Rough figures, taken from calculations and perturbed at random.

The predicted lowest energy found at a separation of 4.47 Å relative to the nearest-neighbor pair (charge state -4) for a complex of a C atom occupying an O lattice site and a Sr atom occupying a Zr lattice site (CO–SrZr) in monoclinic zirconium oxide, using approximate DFT (r2SCAN), is -0.92 eV.
The approximate DFT (r2SCAN) value of the lowest energy found at a separation of 3.92 Å relative to the nearest-neighbor pair (charge state +1) for a complex of an Y atom occupying a Hf lattice site and a vacant O site (YHf–VO) in monoclinic hafnium dioxide (P21/c) is 0.23 eV.
Applied to N on O's site next to Sr on Zr's site in monoclinic ZrO2 (P21/c), approximate DFT (r2SCAN) gives the lowest energy found at a separation of 4.4 Å relative to the nearest-neighbor pair (charge state -3) as about -0.43 eV.
The predicted lowest energy found at a separation of 5.67 Å relative to the nearest-neighbor pair (charge state 0) for a complex of a Si atom occupying an As lattice site and a Te atom occupying an As lattice site (SiAs–TeAs) in cubic gallium monoarsenide, using approximate DFT (r2SCAN), is -0.04 eV.
We consider a complex of a Be atom occupying a Ga lattice site and a Cl atom occupying an O lattice site (BeGa–ClO) in β-gallia, for which the approximate DFT (r2SCAN) lowest energy found at a separation of 4.49 Å relative to the nearest-neighbor pair (charge state 0) is 1.18 eV.
Density functional theory with approximate DFT (r2SCAN) puts the lowest energy found at a separation of 4.92 Å relative to the nearest-neighbor pair (charge state -3) for a complex of a C atom occupying an O lattice site and a Lu atom occupying a Hf lattice site (CO–LuHf) in monoclinic hafnium dioxide (P21/c) at about -0.43 eV.
Approximate DFT (r2SCAN) lowest energy found at a separation of 4.47 Å relative to the nearest-neighbor pair (charge state -2) for a complex of a Ga atom occupying a Zr lattice site and a N atom occupying an O lattice site (GaZr–NO) in baddeleyite (zirconium oxide): 0.15 eV.
Result for a complex of a Be atom occupying a Ga lattice site and a Sn atom occupying a Ga lattice site (BeGa–SnGa) in β-gallia, approximate DFT (r2SCAN) level, lowest energy found at a separation of 4.47 Å relative to the nearest-neighbor pair (charge state 0): about 0.14 eV.
Property: lowest energy found at a separation of 4.47 Å relative to the nearest-neighbor pair (charge state -2); system: Be on Ga's site next to Ca on Ga's site in β-Ga2O3 (C2/m); approximate DFT (r2SCAN) value: about -0.17 eV.
At the approximate DFT (r2SCAN) level, the lowest energy found at a separation of 4.46 Å relative to the nearest-neighbor pair (charge state -1) for a complex of a F atom occupying an O lattice site and a Mg atom occupying a Hf lattice site (FO–MgHf) in hafnium dioxide (HfO2) (Pca21) is about 0.8 eV.
Approximate DFT (r2SCAN) lowest energy found at a separation of 3.56 Å relative to the nearest-neighbor pair (charge state +1) for a complex of substitutional Ge and substitutional N (GeC–NC) in diamond (carbon): about 1.33 eV.
